compound; symmetry; method; formation energy [eV per atom]
Bi2ErO4Br; P-3m1; ML-r²SCAN; -2.13